formula, space group, theory, remark, result
interface of β-Al0.5In0.25Ga1.25O3 with β-Ga1.5Al0.5O3 on β-Al0.75Ga1.25O3(001), -, an ML model of a dielectric-dependent hybrid with spin–orbit coupling, this method failed a lab check, hole barrier from the first layer into the second 0.09 eV
HfZrCuZn2Ge, Cm, ML-r²SCAN, -, bulk modulus 133 GPa
amorphous Ge83Al15Ti2 oxide, -, ML-HSE, a learned potential made the glass, estimated gap with tail states 4.75 eV
interface between NbPtSi and c-BN(001), -, ML-r²SCAN with HSE06 band edges, this method failed a lab check, electron barrier 3.22 eV
interface between VFe and AlN(0001), -, ML-r²SCAN, -, interface energy 3.31 J/m²
non-crystalline Ta-P-O (cation ratio Ta:P = 75:25), -, ML-r²SCAN+rVV10, a learned potential made the glass, density 6.12 g/cm³
"non-crystalline WYON (21.4 at.% W, 8.3 at.% Y, 57.6 at.% O and 12.7 at.% N)", -, ML-HSE, a learned potential made the glass, estimated gap with tail states 3.39 eV
Lu17Bi6YbO36, P1, ML-r²SCANh, -, estimated band gap 2.24 eV